Surrogate-model predictions

ML-predicted r²SCAN+rVV10 predicts that BaAg5(11-21) (P6/mmm) on a Ta2O5(100) (C2/c) substrate (remark: this method failed a lab check: work of separation) has a work of interfacial separation of 0.98 J/m^2.
ML-predicted r²SCAN+rVV10 gives Tm(10-10) (P63/mmc) on a LiZn(110) (Fd-3m) substrate a work of interfacial separation of 1.94 J/m^2.
ML-predicted r²SCAN+rVV10 gives WC(10-10) (P-6m2) on a Bi4Te3(10-11) (R-3m) substrate (remark: this method failed a lab check: work of separation) a work of interfacial separation of 1.35 J/m^2.
ML-predicted r²SCAN+rVV10 gives Fe(110) on a WSi2(001) substrate (remark: this method has passed no lab check, and failed one on pairs that react) a work of separation (WoS) of 4.27 J/m^2.
ML-predicted r²SCAN+rVV10 predicts that TaRu(101) (P4/mmm) on a TaB(010) (Cmcm) substrate has a work of interfacial separation of 5.47 J/m^2.
ML-predicted r²SCAN+rVV10 predicts that MnPt(110) (P4/mmm) on a CoGe2(201) (Cmce) substrate has a work of interfacial separation of 2.98 J/m^2.
ML-predicted r²SCAN+rVV10 predicts that PrCuS2(001) (P21/c) on a SbI3(0001) (R-3) substrate has a work of interfacial separation of 0.3 J/m^2.
ML-predicted r²SCAN+rVV10 predicts that NaH(100) (Fm-3m) on an AgAlSe2(110) (I-42d) substrate has a work of interfacial separation of 0.48 J/m^2.
ML-predicted r²SCAN+rVV10 predicts that C2/m Ni3Sn4(001) on I4/mcm Ta2Ni(101) has a work of interfacial separation of 3.56 J/m^2.
ML-predicted r²SCAN+rVV10 gives Pt(001) on a Hf-terminated SrHfO3(101) substrate (remark: this method failed a lab check: a work of adhesion's change between two substrates) a work of separation (WoS) of 1.75 J/m^2.
ML-predicted r²SCAN+rVV10 gives Rh(111) (Fm-3m) on a SiO2(01-11) (P3221) substrate (remark: this method failed a lab check: work of separation) a work of interfacial separation of 1.85 J/m^2.
ML-predicted r²SCAN+rVV10 predicts that Ti2O(0001) (P-3m1) on a Cu2CdSnTe4(101) (I-42m) substrate (remark: this method failed a lab check: work of separation) has a work of interfacial separation of 2.73 J/m^2.
ML-predicted r²SCAN+rVV10 predicts that BiAlO3(11-20) (R3c) on a SrTa2O6(100) (Pnma) substrate has a work of interfacial separation of 2.51 J/m^2.
ML-predicted r²SCAN+rVV10 gives Ti2AlN(0001) (P63/mmc) on a SnF3(111) (Fm-3m) substrate (remark: this method failed a lab check: work of separation) a work of interfacial separation of 2.91 J/m^2.
ML-predicted r²SCAN+rVV10 predicts that HoTe(100) (Fm-3m) on a Pt2B(10-10) (P63/mmc) substrate has a work of interfacial separation of 2.29 J/m^2.
ML-predicted r²SCAN+rVV10 predicts that ZrPtGe(101) (Pnma) on a BaCu2S2(100) (Pnma) substrate (remark: this method failed a lab check: work of separation) has a work of interfacial separation of 2.5 J/m^2.
ML-predicted r²SCAN+rVV10 predicts that Y2BiO2(001) (I4/mmm) on a LiGa(111) (Fd-3m) substrate has a work of interfacial separation of 1.47 J/m^2.
ML-predicted r²SCAN+rVV10 predicts that TaGe2(0001) (P6222) on a LiZn(111) (Fd-3m) substrate has a work of interfacial separation of 1.73 J/m^2.
ML-predicted r²SCAN+rVV10 predicts that Sr(001) on NbB(010) (CrB structure) (remark: this method has passed no lab check, and failed one on pairs that react) has a work of separation (WoS) of 1.55 J/m^2.
ML-predicted r²SCAN+rVV10 gives NiS(02-21) (R3m) on an YPt3(110) (Pm-3m) substrate a work of interfacial separation of 2.65 J/m^2.
ML-predicted r²SCAN+rVV10 gives FeAl3Si2(100) (Pbcn) on a TeO3(11-20) (R-3c) substrate (remark: this method failed a lab check: work of separation) a work of interfacial separation of 5.26 J/m^2.
ML-predicted r²SCAN+rVV10 predicts that TaIr3(111) (Pm-3m) on a FeNi3(111) (Pm-3m) substrate has a work of interfacial separation of 4.66 J/m^2.
ML-predicted r²SCAN+rVV10 gives K(110) on a HfSi(210) substrate (remark: this method has passed no lab check, and failed one on pairs that react) a work of separation (WoS) of 0.85 J/m^2.
ML-predicted r²SCAN+rVV10 predicts that YSi2(10-10) (P6/mmm) on a RbGeI3(110) (Pm-3m) substrate (remark: this method failed a lab check: work of separation) has a work of interfacial separation of 0.27 J/m^2.